Every entry in this file is a machine-learned estimate of what the listed functional would return, not a calculated or measured result. Some random noise has been added.

Note on the B_Ge substitutional defect located at the Ge(111)/TaGe$_{2}$ boundary (remark: an idealized interface): segregation energy per atom (most stable interface position minus a position inside the semiconductor) with surrogate r2SCAN is -0.37 eV.
Within the surrogate r2SCAN approximation, the solute segregation energy (energy with the dopant at its preferred interface site less that with it in the semiconductor) for an interface between ZrSi (FeB type) and Si(110) containing one Nb atom in an interstitial position (remark: an idealized interface) takes the value -2.4 eV.
Evaluating the best-site segregation energy (interface minus semiconductor interior) for Pt$_{2}$Si (ThH2 type) on Si(110) with the Li_i defect at the interface (remark: an idealized interface) with surrogate r2SCAN gives -0.7 eV.
For the Ru_i defect at the amorphous TaYO$_{4}$/Si(100) interface (remark: an idealized interface; a learned potential made the glass), we find the surrogate r2SCAN interface segregation energy (lowest-energy interface site minus semiconductor bulk site) to be -0.7 eV.
Q: What is the surrogate r2SCAN energy of segregation (dopant at the optimal interface site minus dopant in the semiconductor) for an extra vanadium atom between lattice sites in the interfacial region of TiN (rock salt)/Ge(110) (remark: an idealized interface)? A: -3.9 eV.
The surrogate r2SCAN prediction for the best-site segregation energy of In on the Ge sublattice where Ti$_{5}$Ge$_{3}$ meets Ge(100) (remark: an idealized interface) is -0.95 eV.
Using surrogate r2SCAN, we find that the segregation energy (negative when the best interface site is more stable than a site inside the semiconductor) for one N atom in place of a host Si atom at the interface of Si(100) with an overlayer of amorphous Nb$_{2}$O$_{5}$ (remark: an idealized interface; a learned potential made the glass) is -2.6 eV.
As for substitutional Be on the Si site at the buried interface of TiOs-covered Si(111) (remark: an idealized interface), the segregation energy (negative when the best interface site is more stable than a site inside the semiconductor) with surrogate r2SCAN comes out at -1.70 eV.
Surrogate r2SCAN puts the best-site segregation energy for an interstitial H atom where Mo$_{3}$Si meets Si(110) (remark: an idealized interface) at -0.8 eV.
We consider Na at an interstitial site in the interfacial region of Er$_{5}$Si$_{3}$ (Mn5Si3 type)/Si(100) (remark: an idealized interface), for which the surrogate r2SCAN interfacial segregation energy (energy at the preferred interface site, taking the semiconductor interior as zero) is about -1.8 eV.
Using surrogate r2SCAN, we find that the dopant segregation energy (best interface site relative to the semiconductor interior, negative if the interface is preferred) for Be on the Si sublattice sitting between the ScGa$_{2}$ film and the Si(100) surface (remark: an idealized interface) is -2.13 eV.
At the surrogate r2SCAN level, the segregation energy per dopant atom for interstitial Mn at the buried interface of LaSn$_{3}$-covered Si(100) (remark: an idealized interface) is about -1.6 eV.
Surrogate r2SCAN puts the segregation energy (final minus initial energy as the dopant leaves the semiconductor interior for the best interface site) for an interstitial Pt atom at the amorphous Al$_{0.6}$Ti$_{0.4}$O$_{1.7}$/Si(100) interface (remark: an idealized interface; a learned potential made the glass) at -1.0 eV.
The surrogate r2SCAN segregation energy (energy change on moving the dopant from inside the semiconductor to its most stable interface site) for one Ti atom in an interstitial position at the interface between Zr$_{5}$Ge$_{3}$ and Si(100) (remark: an idealized interface) is -3.02 eV.
Note on an interface between Ni$_{2}$Ge (Co2Si type) and Ge(110) containing Cu at an interstitial site (remark: an idealized interface): interfacial dopant segregation energy with surrogate r2SCAN is about -1.2 eV.
With exchange and correlation described by surrogate r2SCAN, the segregation energy (energy change on moving the dopant from inside the semiconductor to its most stable interface site) for Cu at an interstitial site at the interface between LaGe (relaxed from COD 7222537) and Si(110) (remark: an idealized interface) is about -1.44 eV.
Here the segregation energy for the Be-on-Si substitution located at the SiGe(100)/NiSb boundary (remark: an idealized interface) is given by surrogate r2SCAN as -1.0 eV.
Evaluating the bulk-to-interface segregation energy for one Ag atom in an interstitial position at the amorphous ErLaO$_{3}$/Si(100) interface (remark: an idealized interface; a learned potential made the glass) with surrogate r2SCAN gives -1.1 eV.
